{"formula": "orthorhombic ordered Ti1.5Zr0.5N", "sg": "C222, #21", "xc": "ML-r²SCAN", "unscreened plasma energy of free electrons [eV]": 3.21}
{"formula": "orthorhombic PdRuY", "sg": "Imma, #74", "xc": "ML-r²SCAN", "unscreened plasma energy of free electrons [eV]": 4.13}
{"formula": "WPd3Pt12", "sg": "C2/m", "xc": "ML-r²SCAN", "unscreened plasma energy of free electrons [eV]": 3.78}
{"formula": "Sr2RuNbO6", "sg": "P21/c", "xc": "ML-r²SCAN", "unscreened plasma energy of free electrons [eV]": 1.83}
{"formula": "monoclinic YCaSn2Te4", "sg": "P2/m, #10", "xc": "ML-r2SCAN+rVV10", "unscreened plasma energy of free electrons [eV]": 2.52}
{"formula": "Sc3MnZn3Si2", "sg": "P-62m", "xc": "ML-r²SCAN", "unscreened plasma energy of free electrons [eV]": 2.16}
{"formula": "hexagonal La11Ba", "sg": "P6/mmm, #191", "xc": "ML-r²SCAN", "unscreened plasma energy of free electrons [eV]": 2.67}
{"formula": "orthorhombic Pd23Fe2Ga3Y3", "sg": "Pbam, #55", "xc": "ML-r²SCAN", "unscreened plasma energy of free electrons [eV]": 2.98}